crystal & symmetry & functional & dip reflectivity R$_{dip}$ [%] \\
\hline
MgCu$_2$InAu & P4/nmm & ML-r²SCAN & 60.9 \\